Estimated by a model fitted to DFT

Calculations on Be substituting for In paired with interstitial Ni in zinc-blende InP (space group No. 216) with ML-predicted HSE06 hybrid DFT (remark: shallow levels aren't counted) yield an E(+/0) - E_VBM of 0.65 eV. With estimated HSE06 hybrid DFT, we obtain for Ti on Ga's site next to interstitial Cr in β-Ga2O3 (space group C2/m) (remark: shallow levels aren't counted) an E(4+/3+) - E_VBM of 0.98 eV.